ML-DFT (r2SCAN) predicts that a (001)-oriented surface of La3In3O8 (P21) has a specific surface energy of 0.76 J m⁻².

ML-hybrid DFT (HSE06) predicts that LiV2O2F2 (I41md) has an estimated band-gap energy of 1.09 eV.